Estimates, from a fitted model

# ML-estimated compression modulus [GPa]; ML-estimated rigidity modulus [GPa]; ML-estimated formation enthalpy per atom [eV/atom]; ML-estimated Young's modulus E [GPa]
LiGaS3Cl4O6 (Pnma) | 13.3, 9, -1.29, 21
HfGeS4 | 43.8, 24, -1.09, 61
Ce3FO4 | 121, 55, -3.92, 150
CrFeNiO4 | 181, 70, -1.86, 190
Ca2SO4 | 60, 29, -2.71, 75
Pr2Ti2O7 | 169, 80, -3.62, 220
Ta17Pb31 (P-4n2) | 81, 28, 0.12, 76
PrGe2FeO7 | 126, 51, -2.34, 130
CrFeCo | 176, 80, -0.03, 220
CaRe2H2O9 | 35.6, 19, -1.85, 50
F2 | 4.01, 3.5, -0.22, 9
Sr2ZnCu2I4O15 | 48.3, 24, -1.25, 64
Os2.4Zr0.6P | 280, 120, -0.44, 310
BaFeGe2O6 | 89, 39, -2.21, 100
Cu0.49Fe0.51O | 153, 47, -1.33, 130
Sn4Hg6S5O13 | 44.6, 20, -1.10, 52
LaSc3S6 | 81, 38, -2.26, 100
NaSi3 | 49.6, 27, -0.02, 66
Zr3AlCN | 168, 110, -1.19, 270
LiAlPd2 | 127, 46, -0.78, 120
Hf3NbFe8 | 183, 90, -0.24, 220
Mg3Fe4P6O24 | 97, 58, -2.47, 150
perovskite YRuO3 | 189, 69, -2.52, 180
Na0.264H0.066Nb2O5 | 158, 55, -2.81, 150
YbAsIr | 139, 52, -1.00, 140
SbN2 (Pnnm) | 62, 50, 0.51, 120
SnO1.92S0.08 | 197, 90, -1.94, 240
AlCo4O | 184, 70, -0.65, 190
Cu5.2Ba0.8W5O16 | 130, 55, -1.81, 140
Zn1.92Ti0.6656Si0.3744O4 | 148, 54, -2.45, 150
Ta3Nb2Fe3Te24 | 37.2, 20, -0.29, 52
Zr1.8P0.2CS | 165, 100, -1.51, 230